Machine-learning estimates for materials that may not exist (not simulated directly).

Task: estimate the ML-r2SCAN result for the (101) face of monoclinic Zr6As2O in C2/m.
Answer: E_surf 1.67 J m⁻²

Q: What does ML-HSE06 give for rhombohedral HgMnF6 in R-3?
A: The electronic dielectric constant is 2.88.